* Ti3ZnFe4Sb4 (Cmcm): ML-r²SCAN maximum local magnetic moment 2.48 μB